Surrogate-model predictions for materials that may not exist (not first-principles results)

ML-r2SCAN meta-GGA run on Na4O(SeO4) [I-4] finished: r2SCAN-calculated ε_inf = 2.4
ML-r²SCANh run on Tl2Cd2TeO6 [C2/m] finished: static dielectric constant κ = 18
ML-r²SCAN+rVV10 with HSE06 band edges run on α-In2Se3 monolayer (tetrahedral In down) in contact with Al(110) (remark: this method failed a lab check) finished: electron Schottky barrier = 0.2 eV
ML-r²SCAN+rVV10 with HSE06 band edges run on Ag(111) bonded to rutile-structured MgF2(110) finished: electron Schottky barrier = 2.8 eV
ML-r²SCAN+rVV10 with HSE06 band edges run on SnO monolayer in contact with Rh(100) (remark: this method failed a lab check) finished: electron Schottky barrier = 2.1 eV
ML-r²SCAN+rVV10 with HSE06 band edges run on P63/mmc Zn(0001) deposited on F-43m HfPdSn(110) (remark: this method failed a lab check) finished: electron Schottky barrier = 0.1 eV
ML-r2SCAN meta-GGA run on Ti6Ga2N [P4/mmm] finished: compression modulus = 142 GPa
ML-HSE06 + SOC run on In0.125Al0.875N–In0.0625Al0.9375N heterointerface, pseudomorphic on Al0.1875Ga0.8125N(0001) (remark: this method failed a lab check) finished: conduction band offset of In0.0625Al0.9375N with respect to In0.125Al0.875N = 0.4 eV
ML-r2SCAN meta-GGA run on Li2Ta2TeO9 [R3c], V_O (q = 0), μ_O at the O-rich limit finished: ΔEf = 2.5 eV
ML-r2SCAN meta-GGA run on MoSc deposited on amorphous Al2O3 (remark: a learned potential made the glass) finished: unrelaxed interfacial separation energy per unit area = 3.8 J m-2
ML-HSE06 + SOC run on GaAs0.3125Sb0.6875–GaAs0.5Sb0.5 heterointerface, pseudomorphic on Si(001) (remark: this method failed a lab check) finished: conduction band offset of GaAs0.5Sb0.5 with respect to GaAs0.3125Sb0.6875 = 0.0 eV
ML-r2SCAN meta-GGA run on Al3W deposited on amorphous HfO2 (remark: a learned potential made the glass; this method failed a lab check) finished: effective metal work function = 3.5 eV
ML-r2SCAN meta-GGA run on La2ScIn8 [C2/m] (remark: without LO-TO splitting) finished: highest Γ-point phonon frequency = 186 cm-1
ML-r2SCAN meta-GGA run on La3YZr8Pt8 [P42/m] finished: compression modulus = 118 GPa
ML-r²SCAN with HSE06 band edges run on Be3PtTe4 [P42/mmc], Ga_Be (remark: further charges may be stable) finished: (+/0) level relative to the valence band maximum = 1.3 eV
ML-r²SCAN+rVV10 run on Al5Zn4InP2N12 [Aem2] finished: isotropic average of the lattice thermal conductivity tensor at 300 K without isotopic disorder (phonon Boltzmann equation, r2SCAN meta-GGA) = 34 W/m·K